1. Ba9Na2UFe2As4S21 (C2/m): ML-r2SCAN+rVV10 shifted to the HSE06 gap optical constant n at 589 nm 2.52
2. Ra2SrSeO6 (Fm-3m): ML-r2SCAN shifted to the HSE06 gap optical constant n at 589 nm 1.96
3. C12H18N2O3S (P-1): ML-r2SCAN shifted to the HSE06 gap optical constant n at 589 nm 1.72
4. K3Ag(SCAs)4 (P2_1/c): ML-r2SCAN shifted to the HSE06 gap optical constant n at 589 nm 2.31
5. NaPbScBr6 (P-31c): ML-r2SCAN+rVV10 shifted to the HSE06 gap optical constant n at 589 nm 2.07
6. CaFeH(P2O7)2 (P1): ML-r2SCAN+U shifted to the HSE06 gap optical constant n at 589 nm 1.69
7. Nb3Re4AsP10O46 (Pmm2): ML-r2SCAN+U shifted to the HSE06 gap optical constant n at 589 nm 1.96
8. Pr4Be4SiGeO14 (P-42_1m): ML-r2SCAN shifted to the HSE06 gap optical constant n at 589 nm 1.88
9. K6Mg9Bi2Cl24O2F2 (C2/m): ML-r2SCAN shifted to the HSE06 gap optical constant n at 589 nm 1.73
10. Nd13Si6Te6S3I3O30 (P-1): ML-r2SCAN shifted to the HSE06 gap optical constant n at 589 nm 2.32
11. Ba6Li2CoS12 (Pc): ML-r2SCAN+U shifted to the HSE06 gap optical constant n at 589 nm 2.44
12. Mg9SiSb2N2 (P-3m1): ML-r2SCAN+rVV10 shifted to the HSE06 gap optical constant n at 589 nm 4.45
13. C18H17ClFNOS (P2_1): ML-r2SCAN+rVV10 shifted to the HSE06 gap optical constant n at 589 nm 1.83
14. Fr3Te3N2F27 (Pnnm): ML-r2SCAN shifted to the HSE06 gap+SOC optical constant n at 589 nm 1.45
15. K2Rb2TiS4 (I-42m): ML-r2SCAN+rVV10 shifted to the HSE06 gap optical constant n at 589 nm 2.01
16. Mg3NpAu6F29 (R-3c): ML-r2SCAN+rVV10 shifted to the HSE06 gap optical constant n at 589 nm 1.65